Properties predicted by machine learning for known or invented materials

ML-r²SCAN with HSE06 band edges run on baryte (BaSO₄), Br on the O site (Br_{O}) (remark: further charges may be stable) finished: (0/1+) level relative to the valence band maximum = 3.70 eV
ML-r²SCAN+rVV10 with HSE06 band edges run on K3OI (Pm-3m), Er on K's site (remark: further charges may be stable; 4f levels left out) finished: (0/1+) level relative to the valence band maximum = 1.94 eV
ML-DD-RSH-CAM run on tetragonal SnO₂ (tin oxide) (P4₂/mnm), F on the O site (F_{O}) (remark: further charges may be stable) finished: (0/1+) level relative to the valence band maximum = 4.13 eV
ML-DD-RSH-CAM run on orthorhombic TbErAg₂Se₄ (terbium erbium silver selenide) (Cmm2), Zn on the Tb site (Zn_{Tb}) (remark: further charges may be stable; 4f levels left out) finished: (0/1+) level relative to the valence band maximum = 0.01 eV
ML-r²SCAN with HSE06 band edges run on monoclinic O4 Sb1 Ta1 (P2₁/c), Rh on the Ta site (Rh_{Ta}) (remark: further charges may be stable) finished: (0/1+) level relative to the valence band maximum = 0.57 eV
ML-HSE06 run on tetragonal ordered Cd₀.₅Mg₀.₅Te (P4̄m2), Te self-interstitial (Teᵢ) (remark: further charges may be stable) finished: (0/1+) level relative to the valence band maximum = 0.40 eV
ML-DD-RSH-CAM run on ScAs3Se6 (C2/c), Se vacancy (remark: further charges may be stable) finished: (0/1+) level relative to the valence band maximum = 0.68 eV
ML-HSE06 run on Li4Sb3NbO12 (R3), Li on Nb's site (remark: further charges may be stable) finished: (0/1+) level relative to the valence band maximum = 1.54 eV
ML-HSE06 run on monoclinic Er1 F1 Mo1 O4 (P2₁/c), Tc on the Mo site (Tc_{Mo}) (remark: further charges may be stable; 4f levels left out) finished: (0/1+) level relative to the valence band maximum = 2.47 eV
ML-r²SCAN+rVV10 with HSE06 band edges run on monoclinic Ac1 Cl1 O3 Ti1 (C2/m), Cl-site vacancy (V_{Cl}) (remark: further charges may be stable) finished: (0/1+) level relative to the valence band maximum = 3.98 eV
ML-HSE06 run on monoclinic Na₃Tm₂InSe₆ (sodium thulium indium selenide) (C2/m), Sn on the In site (Sn_{In}) (remark: further charges may be stable; 4f levels left out) finished: (0/1+) level relative to the valence band maximum = 1.17 eV
ML-HSE06 run on zircon-type HoAsO₄, Ce on the Ho site (Ce_{Ho}) (remark: further charges may be stable; 4f levels left out) finished: (0/1+) level relative to the valence band maximum = 2.74 eV
ML-r²SCAN with HSE06 band edges run on CsTa2Tl3N2O12 (C2/c), Pb on Tl's site (remark: further charges may be stable) finished: (0/1+) level relative to the valence band maximum = 2.95 eV
ML-r²SCAN with HSE06 band edges run on K2ZnSb(SH)S3 (P-1), N on S's site (remark: further charges may be stable) finished: (0/1+) level relative to the valence band maximum = 0.73 eV
ML-r²SCAN with HSE06 band edges run on Ba3Hf2Si9Sn3O31 (Pmm2), O vacancy (remark: further charges may be stable) finished: (0/1+) level relative to the valence band maximum = 2.89 eV
ML-r²SCAN+rVV10 with HSE06 band edges run on monoclinic HgCd₂S₃ (mercury cadmium sulfide) (Cc), Gd on the Hg site (Gd_{Hg}) (remark: further charges may be stable; 4f levels left out) finished: (0/1+) level relative to the valence band maximum = 1.49 eV
ML-r²SCAN+rVV10 with HSE06 band edges run on monoclinic Ag4 Cu2 Ga2 O1 Sn2 Te7 (P2₁), Pd on the Cu site (Pd_{Cu}) (remark: further charges may be stable) finished: (0/1+) level relative to the valence band maximum = 0.13 eV
ML-HSE06 run on rhombohedral TiS₂ (titanium sulfide) (R3̄m), interstitial H atom (Hᵢ) (remark: further charges may be stable) finished: (0/1+) level relative to the valence band maximum = 0.67 eV
ML-DD-RSH-CAM run on orthorhombic Ag1 P1 S1 (Pnma), Br on the S site (Br_{S}) (remark: further charges may be stable) finished: (0/1+) level relative to the valence band maximum = 0.45 eV
ML-HSE06 run on MgHgSnS4 (Imma), Nd on Hg's site (remark: further charges may be stable; 4f levels left out) finished: (0/1+) level relative to the valence band maximum = 1.40 eV
ML-HSE06 run on Zn3Al2S6 (Cm), Co on Zn's site (remark: further charges may be stable) finished: (0/1+) level relative to the valence band maximum = 0.03 eV
ML-r²SCAN with HSE06 band edges run on rhombohedral Br1 O1 Tm1 (R3̄m), Sb on the Br site (Sb_{Br}) (remark: further charges may be stable; 4f levels left out) finished: (0/1+) level relative to the valence band maximum = 2.12 eV
ML-HSE06 run on ZnRh2O4 (Fd-3m), I on O's site (remark: further charges may be stable) finished: (0/1+) level relative to the valence band maximum = 2.40 eV
ML-r²SCAN with HSE06 band edges run on trigonal Cs1 O8 Sb1 V2 (P3̄), O-site vacancy (v_{O}) (remark: further charges may be stable) finished: (0/1+) level relative to the valence band maximum = 3.31 eV
ML-DD-RSH-CAM run on triclinic Ca5 Ge3 O11 (P1̄), Li on the Ca site (Li_{Ca}) (remark: further charges may be stable) finished: (0/1+) level relative to the valence band maximum = 1.87 eV
ML-r²SCAN+rVV10 with HSE06 band edges run on ScOF (Pmmn), Zr on Sc's site (remark: further charges may be stable) finished: (0/1+) level relative to the valence band maximum = 5.38 eV
ML-r²SCAN with HSE06 band edges run on C14H5AsO5S2W (P-1), H vacancy (remark: further charges may be stable) finished: (0/1+) level relative to the valence band maximum = 0.62 eV
ML-HSE06 run on tetragonal B1 N3 Sr3 (P4/mmm), N self-interstitial (Nᵢ) (remark: further charges may be stable) finished: (0/1+) level relative to the valence band maximum = 0.56 eV
ML-r²SCAN+rVV10 with HSE06 band edges run on C4H5BK2O7 (P212121), interstitial O (remark: further charges may be stable) finished: (0/1+) level relative to the valence band maximum = 1.04 eV
ML-HSE06 run on cubic Sc₃MoO₆ (scandium molybdenum oxide) (Ia3̄), O self-interstitial (Oᵢ) (remark: further charges may be stable) finished: (0/1+) level relative to the valence band maximum = 0.52 eV
ML-r²SCAN with HSE06 band edges run on monoclinic YMoN₃ (yttrium molybdenum nitride) (P2₁/m), Mo antisite on the N site (Mo_{N}) (remark: further charges may be stable) finished: (0/1+) level relative to the valence band maximum = 2.04 eV
ML-r²SCAN with HSE06 band edges run on MgGeAs2 (I-42d), As vacancy (remark: further charges may be stable) finished: (0/1+) level relative to the valence band maximum = 0.30 eV